Surrogate-model predictions for known or invented materials (not first-principles results).

Task: estimate the ML-r2SCAN+rVV10 result for Y₇IrSe₅ [Cmc2₁, #36].
Answer: min. plasma freq. 1.40 eV

Q: What does ML-r²SCAN give for AlGa2Ni4Pt2 [P-3m1]?
A: The min. plasma freq. is 3.81 eV.

Task: estimate the ML-r²SCAN result for tantalum heminitride [R-3m, #166].
Answer: min. plasma freq. 4.62 eV

Q: What does ML-r²SCAN give for Zn₆Ga₁₂Cu₂Ru₃Rh [P-6m2, #187]?
A: The min. plasma freq. is 2.83 eV.

Task: estimate the ML-r²SCAN result for Mg₆PdPtRh [C2/m, #12].
Answer: min. plasma freq. 4.44 eV

Q: What does ML-r²SCAN give for Sc₂FePt [P4/mmm, #123]?
A: The min. plasma freq. is 4.84 eV.

Task: estimate the ML-r2SCAN+U result for BaLaCr₂O₆ [C2/m, #12].
Answer: min. plasma freq. 0.65 eV

Q: What does ML-r²SCAN give for Y2ScAlN [P-62m]?
A: The min. plasma freq. is 2.54 eV.

Task: estimate the ML-r²SCAN result for Sc3HfAl8 [C2].
Answer: min. plasma freq. 3.01 eV

Task: estimate the ML-r²SCAN result for SrLaGe2 [Cmcm].
Answer: min. plasma freq. 1.30 eV

Task: estimate the ML-r²SCAN result for AsPdCuGa₂ [P4/nmm, #129].
Answer: min. plasma freq. 4.49 eV

Task: estimate the ML-r²SCAN result for Bi2Au3Zn7 [P2/m].
Answer: min. plasma freq. 3.98 eV

Q: What does ML-r²SCAN give for Ca₂ZnLi₂ [C2/m, #12]?
A: The min. plasma freq. is 3.64 eV.

Task: estimate the ML-r2SCAN+rVV10 result for CsRbAgCl₄ [Cmcm, #63].
Answer: min. plasma freq. 0.44 eV

Q: What does ML-r²SCAN give for SrCaGa₂Pt₂ [Cm, #8]?
A: The min. plasma freq. is 2.96 eV.

Q: What does ML-r²SCAN give for MgAlGa₄Sn₄Au₂ [I4mm, #107]?
A: The min. plasma freq. is 4.11 eV.